Task: estimate the ML-r2SCAN+rVV10 result for a-Ge0.63Ga0.37Ox (remark: a learned potential made the glass).
Answer: E_form -1.8 eV per atom

Q: What does ML-r2SCAN+rVV10 give for amorphous Zr78Ba16Ti6 oxide (remark: a learned potential made the glass)?
A: The E_form is -3.6 eV per atom.

Task: estimate the ML-r2SCAN+rVV10 result for amorphous Nb80Mn9H11 at 2.095 g/cm³ (remark: a learned potential made the glass).
Answer: E_form 0.2 eV per atom

Task: estimate the ML-r2SCAN+rVV10 result for a-La–As–Se (7 at.% La, 7 at.% As and 86 at.% Se) (remark: a learned potential made the glass).
Answer: E_form -0.1 eV per atom

Task: estimate the ML-r2SCAN+rVV10 result for amorphous Zr62Hf24Si14 oxide (remark: a learned potential made the glass).
Answer: E_form -3.6 eV per atom

Task: estimate the ML-r2SCAN+rVV10 result for Ca–In–Sb amorphous alloy (74 at.% Ca, 11 at.% In and 15 at.% Sb) (remark: a learned potential made the glass).
Answer: E_form -0.3 eV per atom

Q: What does ML-r2SCAN+rVV10 give for amorphous Hf46Al32Si22 oxynitride with 8% N (remark: a learned potential made the glass)?
A: The E_form is -3.2 eV per atom.

Q: What does ML-r2SCAN+rVV10 give for amorphous Mg33P10Te38Se19 (remark: a learned potential made the glass)?
A: The E_form is -0.6 eV per atom.